Output of a DFT surrogate for known or invented materials (not simulated directly)

[ML-DFT (r2SCAN)] Ba2Ag3Au (Fmmm): elastic constant (C33) = 60 GPa
[ML-DFT (r2SCAN)] SnCs4Se4 (Pnma, No. 62): elastic constant (C33) = 25 GPa
[ML-DFT (r2SCAN)] TaTiCoB8Rh (Cmm2, No. 35): elastic constant (C33) = 531 GPa
[ML-DFT (r2SCAN)] Mo5S8 (P-3, No. 147): elastic constant (C33) = 149 GPa
[ML-DFT (r2SCAN)] Ru12HoB6 (R-3m, No. 166): elastic constant (C33) = 441 GPa
[ML-DFT (r2SCAN)] Hf6GeSn2 (P-62m, No. 189): elastic constant (C33) = 168 GPa
[ML-r²SCAN+rVV10] Hf4Bi3AuSeS3 (Cmmm): elastic constant (C33) = 114 GPa
[ML-DFT (r2SCAN)] ordered Zr2.5Ti0.5Pt2 (P4/mmm, No. 123): elastic constant (C33) = 205 GPa